Machine-learning estimates, not calculations

Pmmn Cu3Sn(100) on P-3m1 Sb2Te(0001) by estimated r²SCAN+rVV10 => interfacial work of separation 0.9 J/m^2
tetragonal niobium arsenide (103)/cubic yttrium oxide (110) by estimated r²SCAN+rVV10 (remark: this method failed a lab check: work of separation) => interfacial work of separation 1.3 J/m^2
hexagonal Y5Ge3(10-10)/tetragonal germanium dioxide (100) by estimated r²SCAN+rVV10 (remark: this method failed a lab check: work of separation) => interfacial work of separation 3.1 J/m^2
bcc vanadium(100)/AlB2-type yttrium disilicide (10-11) by estimated r²SCAN+rVV10 => interfacial work of separation 3.4 J/m^2
Pmmn Ag3Sn(001) on Fm-3m KCl(100) by estimated r²SCAN+rVV10 (remark: this method failed a lab check: work of separation) => interfacial work of separation 0.3 J/m^2
fcc thorium(100)/tetragonal Ba2ZnN2(110) by estimated r²SCAN+rVV10 (remark: this method failed a lab check: work of separation) => interfacial work of separation 1.8 J/m^2
trigonal hafnium ditelluride (0001)/fcc palladium(100) by estimated r²SCAN+rVV10 => interfacial work of separation 1.5 J/m^2
iron(110)/yttrium orthoaluminate (001) (orthorhombic perovskite structure) stack by estimated r²SCAN+rVV10 (remark: this method failed a lab check: a work of adhesion's change between two substrates) => interfacial work of separation 1.8 J/m^2
orthorhombic chrome carbide (001)/cubic potassium hexafluorosilicate (111) by estimated r²SCAN+rVV10 (remark: this method failed a lab check: work of separation) => interfacial work of separation 0.3 J/m^2
P63/mmc Er(10-10) on Fd-3m YPt2(111) by estimated r²SCAN+rVV10 => interfacial work of separation 3.8 J/m^2
bcc tantalum(110)/tetragonal tantalum tetratelluride (100) by estimated r²SCAN+rVV10 => interfacial work of separation 2.1 J/m^2
Cmcm Pd3S(110) on R-3m RbLaSe2(10-14) by estimated r²SCAN+rVV10 (remark: this method failed a lab check: work of separation) => interfacial work of separation 1.2 J/m^2